ML estimates for possibly hypothetical materials.

ML-r²SCAN with spin–orbit coupling run on Li2AlIO6 [R3] finished: r2SCAN gap with the coupling = 3.48 eV
ML-r²SCAN+rVV10 run on LiGeTe2 [P2/m] finished: states at Fermi level = 0.139 per eV per atom
ML-r2SCAN run on Y2Rh3PdSn4 [P-4m2] finished: formation energy with spin-orbit coupling = -0.71 eV/atom
ML-r2SCAN run on Sr3Eu9Ga4Ag12Pt8 [Pnnm] finished: reflectance (450 nm) = 46.6 %